* orthorhombic Rb2SiSe7 (Imm2): ML-DFT-HSE06 predicted energy band gap 2.30 eV
* orthorhombic AcBO3 (Pnma): ML-DFT-r2SCAN modulus of rigidity 44.4 GPa
* glassy yttrium lanthanum silicon magnesium oxide (La/(Y+La+Si+Mg) = 0.26, Si/(Y+La+Si+Mg) = 0.16, Mg/(Y+La+Si+Mg) = 0.06): an ML model of a learned potential density (d) 5.00 g/cc
* triclinic Ga4Ba2Te4O11F4 (P-1): ML-DFT-r2SCAN electron effective mass m* 2.24 m0
* glassy Se-Ge-Ga (18 at.% Ge and 18 at.% Ga, balance Se): ML-DFT-HSE06 (remark: a learned potential made the glass) predicted bandgap energy with band tails omitted 2.22 eV
* triclinic BeAl4CdSiIrO12 (P-1), at 300 K: ML-DFT-r2SCAN lattice thermal conductivity κ_l in the absence of isotopic disorder 8.2 W/m-K
* interface of β-Al0.5In0.25Ga1.25O3 with β-(Al0.375Ga0.625)2O3, coherently strained to (−201)-oriented β-Al0.75In0.25GaO3: an ML model of a dielectric-dependent hybrid+SOC (remark: this method failed a lab check) hole barrier from the first layer into the second layer 0.26 eV
* orthorhombic Cu2GdSrRb3Se5 (Pnma): ML-r2SCAN+rVV10 predicted energy band gap 1.33 eV
* amorphous TiO2 on Si3Ge: ML-r2SCAN with hybrid band edges (remark: a learned potential made the glass; this method failed a lab check) conduction band offset (insulator relative to the semiconductor) 0.26 eV
* monoclinic MnBO3 (P21/m): ML-r2SCAN+U formation energy -2.32 eV atom⁻¹
* Zr2Pd2Cu (Immm): ML-DFT-r2SCAN predicted energy band gap 0.00 eV
* AlS (R-3m): ML-r2SCAN+rVV10 electron effective mass m* 0.56 m0
* Sc3Ni2Al4 (P-6), (12-30) surface: ML-DFT-r2SCAN work function Φ 3.91 eV
* trigonal Nb2TaSi3 (P-3m1), (11-20) facet: ML-DFT-r2SCAN surface formation energy 1.85 J m-2
* interface of SiGe (43.75% Ge) with InGaSb (18.75% In), coherently strained to (001)-oriented In0.555Ga0.445As: ML-HSE06+SOC (remark: this method failed a lab check) hole barrier from the first layer into the second layer -0.51 eV
* interface of β-(In0.125Ga0.875)2O3 with β-Al0.25In0.5Ga1.25O3, coherently strained to (−201)-oriented β-Al0.75In0.5Ga0.75O3: an ML model of a dielectric-dependent hybrid+SOC (remark: this method failed a lab check) hole barrier from the first layer into the second layer -0.20 eV